ML estimates for real and hypothetical materials:

With ML-r²SCAN, we obtain for monoclinic La₂Y₄UGe₆ (P2/m, monoclinic) a reflectance (650 nm) of 46.7 %.
Calculations on trigonal Rb₃Cd₂SnCl₉ (P3̄m1, trigonal) with ML-r2SCAN+rVV10 yield a hole density of states mass of 2.15 m_e.
With ML-r2SCAN+U, we obtain for monoclinic Be₂ZnMoO₆ (P2₁/c, monoclinic) a magnon bandwidth of 9.0 meV.
Calculations on monoclinic Fr₄H₂BrCl (P2/m, monoclinic) with ML-r2SCAN with spin–orbit coupling yield a r2SCAN gap with the coupling of 3.00 eV.